# Neural-network predictions for possibly hypothetical materials (not first-principles results)

compound  space group  case  theory  direction-averaged surface stress (tensile positive) [N/m]
F$_{6}$RhTl  R-3  (10-14) surface  ML-r2SCAN  0.57
Ag$_{2}$BaCr$_{2}$O$_{8}$S  Pc  (010) surface  ML-r²SCAN+U  0.12
ordered Ba$_{0.8}$Sr$_{0.2}$Te  R-3m  (10-10) surface  ML-r²SCAN+rVV10  0.15
ordered K$_{0.4}$Na$_{0.6}$N$_{3}$  I4$_{1}$/a  (001) surface  ML-r2SCAN  -0.02
NNbO  P2$_{1}$/c  (110) surface  ML-r2SCAN  1.93
In$_{2}$Pt$_{3}$Sc  Cmmm  (010) surface  ML-r2SCAN  2.01
Ag$_{2}$Se$_{4}$SiZn  I-42m  (001) surface  ML-r²SCAN+rVV10  0.05
Sc2Al3  Fdd2  (010) surface  ML-r2SCAN  0.98
Ba$_{2}$O$_{9}$Zn$_{3}$  P2$_{1}$  (100) surface  ML-r2SCAN  0.49
NiO$_{7}$P$_{2}$Zn  P-1  (010) surface  ML-r²SCAN+U  1.19
BaIn$_{2}$  P6$_{3}$/mmc  (10-10) surface  ML-r2SCAN  0.38
ScFe6Se8  R-3  (10-11) surface  ML-r2SCAN  0.01
Zn3Mo  Fm-3m  (111) surface  ML-r2SCAN  1.07
CaGa$_{2}$Pt  Cmcm  (001) surface  ML-r2SCAN  0.58
Ag3Te2  P-421m  (110) surface  ML-r²SCAN+rVV10  0.22
Sr2MgPt2  Immm  (101) surface  ML-r2SCAN  1.25
Ba$_{2}$PtZn  R3m  (11-20) surface  ML-r2SCAN  0.14
LaY2  Imma  (011) surface  ML-r2SCAN  0.62
CdClGe$_{10}$H$_{8}$N$_{3}$O$_{2}$  P-1  (100) surface  ML-r²SCAN+rVV10  0.09
CFeMgZr$_{2}$  P4/mmm  (001) surface  ML-r2SCAN  1.45
Se$_{2}$TeY$_{3}$  P-3m1  (10-12) surface  ML-r²SCAN+rVV10  1.88
AgHfSm  Pnma  (210) surface  ML-r2SCAN  0.98
Ni$_{2}$P$_{2}$Sr  I4/mmm  (001) surface  ML-r2SCAN  1.00
GeNTi$_{3}$  Cmcm  (001) surface  ML-r2SCAN  1.79
AlNY  Cmcm  (021) surface  ML-r²SCAN+rVV10  1.16
Co$_{4}$Nb$_{2}$Zr  Pnnm  (100) surface  ML-r2SCAN  1.96
F$_{2}$Mn  P4$_{2}$/mnm  (101) surface  ML-r2SCAN  0.73
Ti2VI5  C2/c  (132) surface  ML-r²SCAN+U  0.15
Ni$_{2}$Y$_{3}$  Pnnm  (100) surface  ML-r2SCAN  0.92
Bi$_{2}$Mn  P4/mmm  (100) surface  ML-r2SCAN  0.39
Bi$_{3}$Co$_{3}$Fe$_{2}$  P-62m  (10-10) surface  ML-r2SCAN  0.83
Sc6Ga5  C2/m  (001) surface  ML-r2SCAN  0.92